compound; symmetry; system; theory; remark; result
intermetallic Sc₉ZrAl₂; P4/mmm, No. 123; -; ML-r2SCAN meta-GGA; -; resistivity at 300 K 113 μΩ cm
barium indium oxide (BaIn₂O₄); P2₁/c, No. 14; interstitial Cl atom, defect formation energy minimized over growth conditions; ML-r2SCAN with HSE06 band edges; further charges may be stable; formation energy with Fermi level in mid gap 3.46 eV
yttrium cobalt boride (YCoB₃); Cmmm, No. 65; -; ML-r2SCAN meta-GGA; -; bulk modulus 195 GPa
MgPd4Ga4; I4/mmm; (001) surface; ML-r2SCAN meta-GGA; -; adsorption energy of H by r2SCAN -0.05 eV
silver palladium telluride (AgPdTe); P4/nmm, No. 129; -; ML-HSE06 hybrid DFT; -; predicted band gap 0.00 eV
non-crystalline GaGeAsTeSe (atomic ratio Ga:Ge:As:Te:Se = 22:16:17:39:6); -; -; ML-r2SCAN+D3; a learned potential made the glass; predicted gap without tail states 1.24 eV
amorphous Zn70Ge18W12 oxide; -; -; ML-r2SCAN+rVV10; a learned potential made the glass; formation energy -1.75 eV/atom
LuGaS3; P21/m; at 300 K; ML-r2SCAN+rVV10; -; isotopically pure lattice thermal conductivity 5.0 W/(m K)
calcium oxide (CaO₃); Aea2, No. 41; -; ML-r2SCAN meta-GGA; without LO-TO splitting; highest zone-center phonon 941 cm-1
Sr2Ca4Zn2B10SO22; R3; -; ML-r2SCAN meta-GGA; -; mean linear thermal expansion at 300 K 6.9 ppm/K
non-crystalline Ge₃₁.₃Ti₂O₆₆.₇; -; -; ML-r2SCAN meta-GGA; a learned potential made the glass; formation energy -2.15 eV/atom
WBSe3; R3m; interstitial F; an ML model of the study of a defect (r2SCAN+rVV10, against HSE06's band edges); further charges may be stable; defect's formation energy in mid-gap, under the growth that favours it 1.96 eV